Learned estimates of DFT results (not calculations).

ML-r²SCAN gives the (010) surface of orthorhombic V6Mo5Ni intermetallic (space group Immm, orthorhombic) a surface energy γ of 2.83 J m⁻². ML-r2SCAN+rVV10 gives a-Zn0.59W0.2Al0.14Ti0.07Ox (remark: a learned potential made the glass) a formation energy per atom of -2.15 eV per atom. ML-HSE06 with spin–orbit coupling gives Ca3Mg2As2S2 (space group P21/m) an electron effective mass of 0.48 m_0. ML-r²SCAN gives the (100) surface of ZrTi2C (space group Cmmm) a hydrogen adsorption energy calculated with the r²SCAN functional of -1.34 eV. ML-r²SCAN gives Sr2YNiAsO3 (space group P4/nmm) an estimated band-gap energy of 0.00 eV. ML-HSE gives monoclinic CsPSe3 (space group C2, monoclinic) an estimated band-gap energy of 2.17 eV. an ML model of the study of a defect (r2SCAN+rVV10, against HSE06's band edges) predicts that a Pt-for-S substitution (Pt_S) in orthorhombic Ga2S3 (gallium(III) sulfide) (space group Pnnm, orthorhombic) (remark: further charges may be stable) has a defect formation energy for a midgap Fermi level, minimized over the allowed atomic chemical potentials of 1.79 eV. ML-r2SCAN+rVV10 with HSE06 band edges predicts that Mg3Nb6O11(11-20) (P-3m1) covered by Sr4P2O(101) (I4/mmm) has a ΔE_v (Sr4P2O relative to Mg3Nb6O11) of -0.53 eV.